triclinic AgGaCr₂O₈·2H₂O (P1̄); ML-r2SCAN meta-GGA; hole effective mass 10.3 m_0
Ba5SnTe6 (C2/m); ML-r2SCAN+rVV10; hole effective mass 3.01 m_0
orthorhombic K2 Na1 O13 Rb1 Se1 W3 (Pnma); ML-r2SCAN meta-GGA; hole effective mass 8.7 m_0
trigonal Cl6 Ni1 Rb1 Ru1 (P312); ML-r2SCAN+U+rVV10; hole effective mass 9.2 m_0
orthorhombic Li2 Pt1 S2 (Immm); ML-r2SCAN meta-GGA; hole effective mass 1.10 m_0
NdBeB2ON3 (P31c); ML-r2SCAN meta-GGA; hole effective mass 1.07 m_0
monoclinic O9 Ra1 Te4 (C2/c); ML-r2SCAN meta-GGA; hole effective mass 2.87 m_0
GaTaO4 (C2221); ML-r2SCAN meta-GGA; hole effective mass 3.05 m_0
monoclinic Cl4 Cs1 Hg1 Rb1 (P2₁/m); ML-r2SCAN+rVV10; hole effective mass 1.72 m_0
RbLiPuI6 (C2/m); ML-r2SCAN+rVV10; hole effective mass 2.54 m_0
monoclinic O7 Pu1 Se1 Te1 (P2₁/c); ML-r2SCAN+rVV10; hole effective mass 9.7 m_0
Ho(NO3)3 (P21/c); ML-r2SCAN meta-GGA; hole effective mass 14.0 m_0